These calculated values have been blurred a little, so none is exact

Formula  Space group  Case  Method  Acceptor ionization energy (0/-) [eV]
alpha-quartz SiO2  P3221  Ge on Si's site next to Sn on Si's site  approximate HSE06 hybrid DFT  6.06